Surrogate-model predictions for possibly hypothetical materials

With ML-r2SCAN+U+rVV10, we obtain for CeI14Na3Tl6V (space group No. 62) an estimated minimum direct energy gap of 1.78 eV.